Machine-learning estimates, not calculations

- 4H-SiC in P63mc, Pt on C's site next to vanadium (V, which isn't a vacancy) on Si's site: estimated HSE06 (remark: shallow levels aren't counted) transition level ε(0/-) measured from the VBM 2.09 eV
- AlN, Nb_Al-S_N: ML-predicted HSE06 (remark: shallow levels aren't counted) transition level ε(+/0) measured from the VBM 4.63 eV
- α-Al2O3 in R-3c, As on Al's site next to F on O's site: ML-predicted HSE06 (remark: shallow levels aren't counted) transition level ε(-/3-) measured from the VBM 7.22 eV
- HfO2 in Pca21, Cu on Hf's site next to interstitial Be: ML-estimated HSE06 (remark: shallow levels aren't counted) transition level ε(+/0) measured from the VBM 1.33 eV